## film of Bi2Te2Se(0001) on YOF(0001)
ML-r²SCAN+rVV10 with HSE06 band edges results
valence offset (film less substrate): 2.12 eV

## film of cubic SrZrO3(110) on BeS(110)
ML-r²SCAN+rVV10 with HSE06 band edges results
valence offset (film less substrate): -1.56 eV

## film of SrHfO3(010) on Hf2N2Se(0001) (P-3m1)
ML-r²SCAN+rVV10 with HSE06 band edges results
valence offset (film less substrate): -2.62 eV

## Pmmm KAuO2(001) on Fd-3m Si(100)
ML-r²SCAN+rVV10 with HSE06 band edges results
valence offset (film less substrate): -0.52 eV

## film of Cs2HgO2(101) on InP(110)
ML-r²SCAN+rVV10 with HSE06 band edges results
valence offset (film less substrate): 0.05 eV

## R-3 Te4O9(0001) on Fd-3m Si(110)
ML-r²SCAN+rVV10 with HSE06 band edges results
valence offset (film less substrate): -2.29 eV

## film of ScAlN2(110) [wurtzite (10-10)] on Te2SO7(010)
ML-r²SCAN+rVV10 with HSE06 band edges results
valence offset (film less substrate): 3.06 eV

## film of SrCu2O2(100) on Cu2ZnGeS4(110)
ML-r²SCAN+rVV10 with HSE06 band edges results
valence offset (film less substrate): 0.06 eV

## film of Ga2AsP(100) [zincblende (110)] on Ba2MgWO6(110)
ML-r²SCAN+rVV10 with HSE06 band edges results
valence offset (film less substrate): 3.32 eV

## film of ZnAl2Te4(100) on cubic ZnS(110)
ML-r²SCAN+rVV10 with HSE06 band edges results
valence offset (film less substrate): 0.47 eV

## film of BaCO3(101) on BaMoO4(001)
ML-r²SCAN+rVV10 with HSE06 band edges results
valence offset (film less substrate): 0.89 eV

## film of CuAlS2(101) on MoO3(100)
ML-r²SCAN+rVV10 with HSE06 band edges results
valence offset (film less substrate): 2.28 eV

## film of NaF(100) on BaHI(001)
ML-r²SCAN+rVV10 with HSE06 band edges results
valence offset (film less substrate): -2.65 eV

## Pca21 ZrO2(100) on I-42d CuAlS2(103)
ML-r²SCAN+rVV10 with HSE06 band edges results
valence offset (film less substrate): -3.05 eV

## R-3c Al2O3(0001) on Cmc21 ZrGeTe4(010)
ML-r²SCAN+rVV10 with HSE06 band edges results
valence offset (film less substrate): -2.56 eV

## film of NaI(100) on Cu2CdSiSe4(010)
ML-r²SCAN+rVV10 with HSE06 band edges results
valence offset (film less substrate): -0.93 eV

## Fm-3m MgO(100) on R-3c Al2O3(11-23)
ML-r²SCAN+rVV10 with HSE06 band edges results
valence offset (film less substrate): 0.61 eV

## film of CaWO4(101) on MgSe2(100)
ML-r²SCAN+rVV10 with HSE06 band edges results
valence offset (film less substrate): -2.69 eV

## film of Nd2O2Se(01-11) on Cu2CdSiTe4(110)
ML-r²SCAN+rVV10 with HSE06 band edges results
remark: 4f levels left out
valence offset (film less substrate): -0.73 eV

## film of Te(10-10) on MgTiO3(10-14)
ML-r²SCAN+rVV10 with HSE06 band edges results
valence offset (film less substrate): 3.46 eV

## P63mc PbI2(0001) [4H polytype] on P-4m2 InGaP2(001) [zincblende (100)]
ML-r²SCAN+rVV10 with HSE06 band edges results
valence offset (film less substrate): -1.99 eV

## film of ZnSnSb2(100) on CdTe(110)
ML-r²SCAN+rVV10 with HSE06 band edges results
valence offset (film less substrate): 0.88 eV

## film of cubic C(110) on InGaP2(100) [zincblende (110)]
ML-r²SCAN+rVV10 with HSE06 band edges results
valence offset (film less substrate): 0.00 eV

## film of TeO2(101) on Ba5Nb4O15(0001)
ML-r²SCAN+rVV10 with HSE06 band edges results
valence offset (film less substrate): -0.07 eV